Estimates from a network trained on simulations for real and hypothetical materials (not simulated directly).

With ML-r2SCAN, we obtain for the (100) surface of MgCdAuGeTe4 (space group I-4) a specific surface energy of 0.22 J/m^2. Calculations on F6 Fr2 Tl1 V1 (space group R3̄m, rhombohedral) with ML-r2SCAN+U yield a m_h of 29.2 m0. Calculations on tetragonal PrSF(001)/cubic CaS(100) with ML-r2SCAN+rVV10 (remark: this method failed a lab check) yield a work of separation of 0.86 J/m^2. With ML-r2SCAN+rVV10 with HSE06 band edges, we obtain for a sulfur-for-phosphorus substitution (S_P) in ordered In₀.₈₇₅Ga₀.₁₂₅P (space group F4̄3m, cubic) (remark: further charges may be stable) an ε(+/0) − E_v of 1.42 eV.